Estimated by a model fitted to DFT

[estimated HSE06] h-BN, nearest-neighbor pair of a B vacancy and Zr in place of one B atom: Fermi-level-dependent binding energy at mid-gap = 3.59 eV
[ML-predicted HSE06] 4H-SiC [P63mc], Pt on C's site next to vanadium (V, which isn't a vacancy) on Si's site (remark: shallow levels aren't counted): (1+/0) thermodynamic transition level below the conduction band edge = 1.51 eV
[ML-predicted HSE06] Hf0.5Zr0.5O2 in hafnia's polar orthorhombic form, with Hf and Zr in alternate (001) planes, complex of a W_Zr substitution and a Na atom at an interstitial site: fixed-charge binding energy for W_Zr(+1) + Na_i(+1) → W_Zr–Na_i(+2) = 0.08 eV
[ML-HSE06] bixbyite Sc2O3, Cd on the Sc sublattice directly beside substitutional Ti on the Sc site: energy released by the reaction Cd_Sc(0) + Ti_Sc(+1) → Cd_Sc–Ti_Sc(+1) = 0.17 eV
[estimated HSE06] m-ZrO2, nearest-neighbour pair of one Mo atom in place of a host Zr atom and C at a site normally held by Zr: binding energy (positive if they attract) (between neutral defects) = 0.46 eV
[estimated HSE06] θ-Al2O3 [C2/m], Ge on Al's site next to interstitial C (remark: shallow levels aren't counted): +2/+1 level relative to the VBM = 2.35 eV
[ML-HSE06] beta-Si3N4, S_N substitution beside Li in place of one Si atom: complex binding energy with E_F at mid-gap = 3.09 eV
[ML-HSE06] bixbyite Y2O3, first-neighbour pair formed by a single Ge atom replacing Y and W at a site normally held by Y: charge-conserving binding energy for Ge_Y(-3) + W_Y(-1) → Ge_Y–W_Y(-4) = 0.57 eV